Mn4SF7 [Cm, no. 8] / ML-r2SCAN+U / mh*: 4.0 m0
KNa2GdBr6 [R3, no. 146] / ML-r2SCAN+rVV10 / mh*: 7.4 m0
Ca2Ti3O8 [C2/m, no. 12] / ML-r2SCAN meta-GGA / mh*: 2.68 m0
Ag3VSe2S2 [Cmm2] / ML-r2SCAN+rVV10 / mh*: 0.73 m0
GdY3Bi2W3O18 [P-3m1, no. 164] / ML-r2SCAN meta-GGA / mh*: 1.50 m0
La2ZnNiS5 [Pbcm, no. 57] / ML-r2SCAN+rVV10 / mh*: 1.17 m0
Ag(O2)F [P2_1, no. 4] / ML-r2SCAN+rVV10 / mh*: 3.6 m0
YRhSe3 [Pnma] / ML-r2SCAN meta-GGA / mh*: 0.81 m0